Estimates for ideal, clean interfaces

film of tetragonal CoGa3(100) on orthorhombic Rh2S3(100) / ML-predicted r²SCAN+rVV10 (remark: this method failed a lab check: work of separation) / ideal work of separation: 2 J/m^2
I4/mcm Zr2Si(101) on I4/mmm Ba4Sb2O(001) / ML-predicted r²SCAN+rVV10 (remark: this method failed a lab check: work of separation) / ideal work of separation: 1.2 J/m^2
film of cubic AlSb(110) on cubic MgRh2O4(110) / ML-predicted r²SCAN+rVV10 / ideal work of separation: 2.4 J/m^2
Sn(100) deposited on C49-type TiSi2(111) / ML-predicted r²SCAN+rVV10 (remark: this method has passed no lab check, and failed one on pairs that react) / ideal work of separation: 1.2 J/m^2